Estimates, from a fitted model

For each compound: ML-estimated lattice constant a [Å]; ML-estimated modulus of rigidity [GPa]; ML-estimated highest optical mode frequency [cm^-1]
Ga₂Al₃Sm (P6/mmm, no. 191) | 4.79, 41.1, 352
CaRbPO₄ (P31c, no. 159) | 5.95, 31.0, 1093
NaCa₄B₃N₆ (Im3̄m, no. 229) | 7.4, 47.4, 1713
K2SnF6 (P-3m1) | 5.63, 13.9, 577
NiAg₂Se₄Sn (I4̄, no. 82) | 6.04, 13.7, 245
Ho₀.₂₅Gd₀.₇₅S₀.₉₉O₀.₀₀₆ (Fm3̄m, no. 225) | 6.27, 48.6, 292
La₂SmBrO₄ (P4/mmm, no. 123) | 3.95, 38.3, 549
C₈HF₆N₂O₃Os₀.₉₇Mo₀.₀₃ (P4̄2₁m, no. 113) | 10.7, 6.1, 2581
Au₄In₂Eu (R3̄m, no. 166) | 7.6, 23.2, 171
CuCeAs (P6₃/mmc, no. 194) | 4.24, 45.5, 221
Cs₃F₆Yb (I4/mmm, no. 139) | 8.0, 14.9, 403
LaCo₄P₉Sn₃ (Im3̄, no. 204) | 8.1, 87, 410
GaLiCa₂Si₂ (P4/nmm, no. 129) | 4.80, 40.7, 395
OsZnSr₂O₆ (Fm3̄m, no. 225) | 6.7, 44.8, 741
VCuMo3O8 (P63mc) | 6.00, 69, 807
LaNa₃Te₂O₉ (P6₃/mmc, no. 194) | 6.6, 37.4, 783